Surrogate-model predictions

## Pnma Co2Si(001) on F-43m CdSe(110)
surrogate r2SCAN+rVV10 results
remark: this method failed a lab check: work of separation
work per unit area to separate the interface into two free surfaces: 1.63 J/m^2

## HfSiS (001) on Pd$_3$Te$_2$ (010)
surrogate r2SCAN+rVV10 results
work per unit area to separate the interface into two free surfaces: 0.85 J/m^2

## Ni (111) on CuAl$_2$ (101)
surrogate r2SCAN+rVV10 results
work per unit area to separate the interface into two free surfaces: 3.63 J/m^2

## I4/m Nb5Te4(110) on Immm K2PtS2(001)
surrogate r2SCAN+rVV10 results
remark: this method failed a lab check: work of separation
work per unit area to separate the interface into two free surfaces: 0.31 J/m^2

## P63/mmc Ho(0001) on Fd-3m TiW(110) [bcc (110)]
surrogate r2SCAN+rVV10 results
work per unit area to separate the interface into two free surfaces: 3.31 J/m^2

## Mo$_3$Te$_4$ (10-11) on ZnPdF$_6$ (01-12)
surrogate r2SCAN+rVV10 results
remark: this method failed a lab check: work of separation
work per unit area to separate the interface into two free surfaces: 0.75 J/m^2

## Ga (100) on RbLaO$_2$ (0001)
surrogate r2SCAN+rVV10 results
remark: this method failed a lab check: work of separation
work per unit area to separate the interface into two free surfaces: 0.4 J/m^2

## Fm-3m LaSb(100) on R-3m YOF(0001)
surrogate r2SCAN+rVV10 results
remark: this method failed a lab check: work of separation
work per unit area to separate the interface into two free surfaces: 0.43 J/m^2

## MoSe$_2$ (0001) on Ag$_2$GeS$_3$ (010)
surrogate r2SCAN+rVV10 results
work per unit area to separate the interface into two free surfaces: 0.32 J/m^2

## Pm-3m YbPd(110) on F-43m ZnSe(100)
surrogate r2SCAN+rVV10 results
remark: this method failed a lab check: work of separation
work per unit area to separate the interface into two free surfaces: 1.59 J/m^2

## Ti$_3$AlN (100) on V$_2$B$_3$ (010)
surrogate r2SCAN+rVV10 results
work per unit area to separate the interface into two free surfaces: 6.16 J/m^2

## TmIn$_3$ (111) on ZnO (0001)A
surrogate r2SCAN+rVV10 results
remark: this method failed a lab check: work of separation
work per unit area to separate the interface into two free surfaces: 2.94 J/m^2

## MgBe$_2$N$_2$ (10-11) on PbS (100)
surrogate r2SCAN+rVV10 results
work per unit area to separate the interface into two free surfaces: 0.42 J/m^2

## Im-3m Ta(100) on P63/mmc TlInS2(0001)
surrogate r2SCAN+rVV10 results
remark: this method failed a lab check: work of separation
work per unit area to separate the interface into two free surfaces: 0.85 J/m^2

## TiGe$_2$ (111) on TiRu (100)
surrogate r2SCAN+rVV10 results
work per unit area to separate the interface into two free surfaces: 4.19 J/m^2

## P63/mmc Ru(10-11) on Fd-3m MgCu2(111)
surrogate r2SCAN+rVV10 results
work per unit area to separate the interface into two free surfaces: 4.11 J/m^2

## Bi$_2$O$_2$Te (103) on RbDyO$_2$ (10-14)
surrogate r2SCAN+rVV10 results
work per unit area to separate the interface into two free surfaces: 0.8 J/m^2

## FeB (001) on Ta$_2$C (10-10)
surrogate r2SCAN+rVV10 results
work per unit area to separate the interface into two free surfaces: 4.65 J/m^2

## Cu$_2$SnTe$_3$ (101) on BaMg$_2$Sb$_2$ (0001)
surrogate r2SCAN+rVV10 results
remark: this method failed a lab check: work of separation
work per unit area to separate the interface into two free surfaces: 0.64 J/m^2

## Nb$_2$Se$_3$ (10-1) on Co$_2$MnAl (111)
surrogate r2SCAN+rVV10 results
work per unit area to separate the interface into two free surfaces: 2.06 J/m^2

## P63/mmc NbSe2(0001) on R-3m B6P(0001)
surrogate r2SCAN+rVV10 results
remark: this method failed a lab check: work of separation
work per unit area to separate the interface into two free surfaces: 1.75 J/m^2

## Bi$_{12}$SiO$_{20}$ (100) on TiS$_3$ (001)
surrogate r2SCAN+rVV10 results
work per unit area to separate the interface into two free surfaces: 0.35 J/m^2

## NbGa$_3$ (001) on LaRu$_2$ (110)
surrogate r2SCAN+rVV10 results
work per unit area to separate the interface into two free surfaces: 3.43 J/m^2

## MoB$_2$ (10-11) on CsF (100)
surrogate r2SCAN+rVV10 results
remark: this method failed a lab check: work of separation
work per unit area to separate the interface into two free surfaces: 0.39 J/m^2

## Zr$_5$Te$_4$ (100) on cubic C (110)
surrogate r2SCAN+rVV10 results
remark: this method failed a lab check: work of separation
work per unit area to separate the interface into two free surfaces: 2.08 J/m^2

## Pm-3m BaSnO3(110) on P63/mmc InGaO3(11-20)
surrogate r2SCAN+rVV10 results
work per unit area to separate the interface into two free surfaces: 1.78 J/m^2

## V (111) on GeS (001)
surrogate r2SCAN+rVV10 results
remark: this method failed a lab check: work of separation
work per unit area to separate the interface into two free surfaces: 4.16 J/m^2

## I4/mcm W2B(101) on P63/mmc Hf(0001)
surrogate r2SCAN+rVV10 results
work per unit area to separate the interface into two free surfaces: 5.36 J/m^2

## CdSnAs$_2$ (100) on BaHCl (001)
surrogate r2SCAN+rVV10 results
work per unit area to separate the interface into two free surfaces: 0.28 J/m^2

## LiI (111) on WS$_2$ (0001)
surrogate r2SCAN+rVV10 results
work per unit area to separate the interface into two free surfaces: 0.28 J/m^2

## Hf$_2$Ge (101) on VH$_2$ (111)
surrogate r2SCAN+rVV10 results
work per unit area to separate the interface into two free surfaces: 2.38 J/m^2

## Immm CsS(011) on Pnnm FeAs2(001)
surrogate r2SCAN+rVV10 results
work per unit area to separate the interface into two free surfaces: 0.78 J/m^2